None of the values below was calculated or measured; each is a machine-learned estimate of what the named method would yield. Some random noise has been added.

We consider a single N interstitial adjacent to one O atom in place of a host As atom in GaAs (F-43m), for which the ML-estimated HSE06 defect binding energy (pair and separate parts all uncharged, positive means bound) is about 1.6 eV.
Checked the ML-estimated HSE06 binding energy for a pair of adjacent defects in CaF2 (Fm-3m) comprising Al substituting for Ca and the As-on-Ca substitution (remark: all defects neutral) and got 1.0 eV.
As for one Bi atom in place of a host O atom in the first coordination shell of interstitial Na in Ga2O3 (C2/m), the complex binding energy (sum of the two neutral formation energies minus that of the neutral pair) with ML-estimated HSE06 comes out at about 1.3 eV.
The short answer is that the ML-estimated HSE06 neutral-pair binding energy for a defect pair in AlAs (F-43m) with the Al monovacancy next to the Re_Al substitutional defect is 1.4 eV.
Turning to interstitial C in the first coordination shell of one Zn atom in place of a host In atom in In2O3 (Ia-3) (remark: all defects neutral), the ML-estimated HSE06 pair binding energy amounts to 1.9 eV.
Applied to an interstitial C atom and a single Sc atom replacing Zn side by side in zinc-blende ZnTe, ML-estimated HSE06 gives the neutral-pair binding energy as 2.3 eV.
Density functional theory with ML-estimated HSE06 puts the binding energy for the nearest-neighbour pair of an extra Au atom between lattice sites and Co at a site normally held by Zr in zircon, ZrSiO4 (remark: all defects neutral) at about 3.5 eV.
Note that the ML-estimated HSE06 binding energy (energy released when two neutral defects form a neutral pair) for the first-neighbour pair formed by the C_i defect and one Cu atom in place of a host Si atom in α-quartz SiO2 is 4.9 eV.
For the Pt-on-Ga substitution as a nearest neighbour of an interstitial Na atom in zinc-blende GaSb, the neutral binding energy (referenced to the two isolated neutral defects, positive if pairing is favoured) at the ML-estimated HSE06 level of theory is 0.5 eV.
For a single Ag interstitial next to substitutional Bi on the Si site in HfSiO4 (I41/amd), the binding energy (energy released when two neutral defects form a neutral pair) expected from ML-estimated HSE06 is 1.8 eV.
This section concerns As on the O sublattice and the Fe-on-Zr substitution on neighbouring sites in Hf0.5Zr0.5O2 in hafnia's polar orthorhombic form, with Hf and Zr in alternate (001) planes (remark: all defects neutral), whose defect-pair binding energy in ML-estimated HSE06 is 3.76 eV.
For a system consisting of the Au_i defect directly beside a single Al atom replacing Ti in anatase TiO2 (remark: all defects neutral), the ML-estimated HSE06 defect-defect binding energy is about 1.2 eV.
